Estimated by a model fitted to DFT

Si interstitial migration in polar orthorhombic HfO2 [#29] (charge state -2) was studied in estimated r²SCAN, where its migration barrier equals 0.93 eV. Within surrogate HSE, vacancy-mediated Y diffusion on the Si sublattice in 3C-SiC [#216] (charge state +3) is found to have a migration barrier of 5.92 eV. Ge migration by the interstitial mechanism in AlAs [F-43m] (zinc-blende, charge +1) was studied in ML-predicted r²SCAN, where its migration barrier equals 1.02 eV. Within surrogate r²SCAN, vacancy-mediated Ti diffusion on the Cd sublattice in CdTe (charge state -3) is found to have a migration barrier of 1.4 eV. Sb interstitial migration in rhombohedral LiTaO3 [#161] (charge state +5) was studied in ML-predicted HSE, where its migration barrier equals 3.79 eV. Vacancy-mediated Re diffusion on the Mg sublattice in MgO (charge state -1) was studied in ML-predicted r²SCAN, where its migration barrier equals 3.11 eV. Zr interstitial migration in rhombohedral YOF [#166] (charge state 0) was studied in ML-predicted r²SCAN, where its migration barrier equals 1.63 eV. W interstitial migration in rhombohedral LaAlO3 [#167] (charge state +4) was studied in ML-predicted r²SCAN, where its migration barrier equals 3.22 eV. Within surrogate r²SCAN, C interstitial migration in rutile SnO2 [#136] (charge state 0) is found to have a migration barrier of 1.61 eV. Vanadium migration by the vacancy mechanism in C [Fd-3m] (diamond-cubic, on C's site, paired with a vacancy of C, charge -2) was studied in ML-estimated r²SCAN, where its migration barrier equals 6.89 eV. Ag interstitial migration in Si (charge state +2) was studied in ML-predicted r²SCAN, where its migration barrier equals 0.59 eV. Zr interstitial migration in GaP (charge state +1) was studied in ML-predicted r²SCAN, where its migration barrier equals 1.99 eV. Pd interstitial migration in ZnSe (charge state 0) was studied in ML-predicted r²SCAN, where its migration barrier equals 0.43 eV. Mn migration by the interstitial mechanism in Y2O3 [Ia-3] (bixbyite, charge +1) was studied in ML-predicted r²SCAN, where its migration barrier equals 0.79 eV. Ru interstitial migration in zinc-blende ZnS [#216] (charge state +2) was studied in estimated r²SCAN, where its migration barrier equals 1.2 eV. Within estimated r²SCAN, N interstitial migration in β-Ga2O3 [#12] (charge state -3) is found to have a migration barrier of 1.52 eV. Within surrogate r²SCAN, vacancy-mediated Sr diffusion on the Zn sublattice in ZnO (charge state -2) is found to have a migration barrier of 1.47 eV. Within estimated r²SCAN, La migration by the interstitial mechanism in ZnTe [F-43m] (zinc-blende, charge +3) is found to have a migration barrier of 1.38 eV. Vacancy-mediated Fe diffusion on the Ga sublattice in GaN (charge state -1) was studied in estimated HSE, where its migration barrier equals 2.81 eV. Within estimated r²SCAN, vacancy-mediated As diffusion on the O sublattice in zircon-type ZrSiO4 [#141] (charge state +1) is found to have a migration barrier of 2.61 eV. Within surrogate r²SCAN, Co migration by the interstitial mechanism in InGaZnO4 [P2/m] (ordered crystalline, charge +3) is found to have a migration barrier of 1.44 eV. C interstitial migration in ordered zinc-blende SiGe [#216] (charge state -1) was studied in ML-estimated r²SCAN, where its migration barrier equals 0.73 eV. Vacancy-mediated Ta diffusion on the Ca sublattice in fluorite-type CaF2 [#225] (charge state -1) was studied in ML-predicted r²SCAN, where its migration barrier equals 2.7 eV. Cu interstitial migration in α-quartz SiO2 [#154] (charge state +2) was studied in surrogate HSE, where its migration barrier equals 0.21 eV.